Values estimated by a neural network for real and hypothetical materials (not simulated directly):

| compound | space group | functional | plasma energy [eV] |
|---|---|---|---|
| SrZrPd2 | P4/mmm | ML-DFT (r2SCAN) | 4.29 |